Rough figures, taken from calculations and perturbed at random.

In the approximate r2SCAN+rVV10 with HSE06 band edges description of the MoSe2/InSe vdW heterojunction (remark: this method failed a lab check: barrier for holes), the VBO (InSe relative to MoSe2) is -0.57 eV.
Evaluating the VBO (SnS relative to HfSSe) for the HfSSe/SnS vdW heterojunction (remark: this method failed a lab check: barrier for holes) with approximate r2SCAN+rVV10 with HSE06 band edges gives about 0.95 eV.
When the PdS2/MoSTe vdW heterojunction (remark: this method failed a lab check: barrier for holes) is treated with approximate r2SCAN+rVV10 with HSE06 band edges, the VBO (MoSTe relative to PdS2) is 1.6 eV.
For reference, the approximate r2SCAN+rVV10 with HSE06 band edges VBO (ScOBr relative to LaOCl) for the LaOCl/ScOBr vdW heterojunction (remark: this method failed a lab check: barrier for holes) is -0.19 eV.
Approximate r2SCAN+rVV10 with HSE06 band edges VBO (PtTeS relative to InSe) for the InSe/PtTeS vdW heterojunction (remark: this method failed a lab check: barrier for holes): about 0.61 eV.
According to approximate r2SCAN+rVV10 with HSE06 band edges, the VBO (SnSe2 relative to GaSe) for the GaSe/SnSe2 vdW heterojunction (remark: this method failed a lab check: barrier for holes) equals -0.72 eV.
If you need the VBO (PtSeS relative to MgBr2) for the MgBr2/PtSeS vdW heterojunction (remark: this method failed a lab check: barrier for holes), approximate r2SCAN+rVV10 with HSE06 band edges gives 1.1 eV.
As for the SnO/GaS vdW heterojunction (remark: this method failed a lab check: barrier for holes), the VBO (GaS relative to SnO) with approximate r2SCAN+rVV10 with HSE06 band edges comes out at -0.44 eV.
Result for LaOCl on WSe2 (remark: this method failed a lab check: barrier for holes), approximate r2SCAN+rVV10 with HSE06 band edges level, VBO (WSe2 relative to LaOCl): 3.1 eV.
The predicted VBO (MoTeSe relative to BN) for the BN/MoTeSe vdW heterojunction (remark: this method failed a lab check: barrier for holes), using approximate r2SCAN+rVV10 with HSE06 band edges, is about 1.48 eV.
The VBO (MoSeS relative to PtSeTe) for PtSeTe on MoSeS (remark: this method failed a lab check: barrier for holes), according to approximate r2SCAN+rVV10 with HSE06 band edges, is about -1.51 eV.
With the approximate r2SCAN+rVV10 with HSE06 band edges functional, the VBO (PtTe2 relative to BiOCl) for the BiOCl/PtTe2 vdW heterojunction (remark: unreliable, as it has next to no gap; this method failed a lab check: barrier for holes) works out to 3.69 eV.
The approximate r2SCAN+rVV10 with HSE06 band edges VBO (HfNBr relative to SnS2) for the SnS2/HfNBr vdW heterojunction (remark: this method failed a lab check: barrier for holes) is 0.7 eV.
With the approximate r2SCAN+rVV10 with HSE06 band edges functional, the VBO (TiNBr relative to phosphorene) for the phosphorene/TiNBr vdW heterojunction (remark: unreliable, as it has next to no gap; this method failed a lab check: barrier for holes) works out to -0.53 eV.
As for the PtSTe/W0.25Mo0.75Se2 vdW heterojunction (remark: this method failed a lab check: barrier for holes), the VBO (Mo0.75W0.25Se2 relative to PtSTe) with approximate r2SCAN+rVV10 with HSE06 band edges comes out at about 0.05 eV.
